Rough figures, taken from calculations and perturbed at random

At the approximate HSE06 level, Cd on Ga's site next to interstitial H in zinc-blende GaP (space group F-43m) shows a (0/2-) charge transition level above the VBM of 1.99 eV. According to approximate HSE06, the Cl–vacancy complex (ClO–VZn) in zinc oxide has a (+/0) charge transition level above the VBM of 0.72 eV. According to approximate HSE06, the Al–Mn complex (AlGa–MnGa) in gallium nitride has a (2+/+) charge transition level above the VBM of -0.24 eV. At the approximate HSE06 level, the B–vacancy complex (BC–VC) in β-silicon carbide shows a (+/0) charge transition level above the VBM of 1.87 eV. At the approximate HSE06 level, Hf vacancy in HfO2 (space group Pca21) (remark: v_Hf(0) can rearrange into a lower defect; the host may rearrange around v_Hf(0); the host may rearrange around v_Hf(-1); v_Hf can rearrange into a lower defect) shows a (0/-) charge transition level above the VBM of 1.64 eV. At the approximate HSE06 level, the Al–N complex (AlGa–NO) in β-gallium oxide shows a (0/-) charge transition level above the VBM of 2.71 eV. According to approximate HSE06, the Al–Ge complex (AlZr–GeZr) in baddeleyite (zirconia) has a (0/-) charge transition level above the VBM of 1.24 eV. According to approximate HSE06, Al on Si's site next to Sn on Si's site in alpha-quartz SiO2 (space group P3221) has a (0/-) charge transition level above the VBM of 1.25 eV.